These calculated values have been blurred a little, so none is exact

| crystal | symmetry | system | functional | remark | result |
|---|---|---|---|---|---|
| monoclinic hafnium oxide | - | substitutional Mg impurity at the Hf site complexed with a substitutional N impurity at the O site | approximate HSE | - | binding energy of the complex for E_F = E_v + E_g/2 (positive means attraction) -0.5 eV |
| gallium nitride (GaN) | - | substitutional Ge impurity at the Ga site complexed with H in an interstitial position | approximate HSE | - | binding energy of the complex for Ge_Ga^1+ + H_i^1- ⇌ (Ge_Ga–H_i)^0 (positive means attraction) 0.87 eV |
| 4H-SiC | P63mc | C on Si's site next to interstitial N | approximate HSE | the host may rearrange around C_Si–N_i(+3); C_Si–N_i can rearrange into a lower defect; N_i can rearrange into a lower defect | binding energy of the complex for p-type limit, E_F = E_v (positive means attraction) 3.48 eV |
| quartz (silica) | P3_221 | substitutional Mg impurity at the Si site complexed with Cu in an interstitial position | approximate HSE | Mg_Si–Cu_i can rearrange into a lower defect; the host may rearrange around Mg_Si(+1); a lower state of Mg_Si(+1) may be missing | binding energy of the complex for p-type limit, E_F = E_v (positive means attraction) 0.46 eV |